Machine-learning estimates, not calculations

Task: estimate the ML-predicted r²SCAN+rVV10 result for the TaSi2 (11−21) (C40 type)–Sc (0001) interface (remark: this method has passed no lab check, and failed one on pairs that react).
Answer: work of separation (WoS) 3.93 J m-2